Estimates from a network trained on simulations for materials that may not exist (not calculations):

formula; space group; method; ρ [g cm⁻³]
UWSi; #62; ML-PBEsol; 14.3
NbCrCo2; #123; ML-r2SCAN; 8.36
Cd3Br2; Fddd; ML-r2SCAN+D4; 5.34
Ca3O4; #12; ML-r2SCAN+U+rVV10; 3.20
Mg14ZnSn; #187; ML-r2SCAN; 2.48
La2AgSn; #225; ML-r2SCAN; 7.11
Pd2IrMg; #123; ML-r2SCAN; 12.0
YPaZn2Ag8; #15; ML-r2SCAN; 9.7
Ba21Zr2CdIn3Pt6; #186; ML-r2SCAN; 5.59
Nb9Mg; #12; ML-r2SCAN; 7.83
Zn3Bi4Au3; #65; ML-r2SCAN+rVV10; 11.6
Pd2Au3Se10Cl5; #162; ML-r2SCAN+rVV10; 5.94
BaZn5Al2; #71; ML-r2SCAN; 5.43
CaNdGa3OS6; #4; ML-HSE06; 3.79
La2Ir2Cu; #71; ML-r2SCAN; 11.4
IrTi4; #71; ML-r2SCAN; 7.96
InF; #129; ML-r2SCAN; 5.77
Al2As2C3; #166; ML-r2SCAN; 3.88
Li2SnPaCl8; #65; ML-r2SCAN+rVV10; 3.39
Ca3TiO5; #12; ML-r2SCAN; 3.40
BaMg10Ag2; #69; ML-r2SCAN; 3.20
Nb3AgSn; #11; ML-r2SCAN; 9.03
BaLiAgO2; #36; ML-r2SCAN+U; 5.88
NaTiVAs2PtO; #139; ML-r2SCAN; 6.98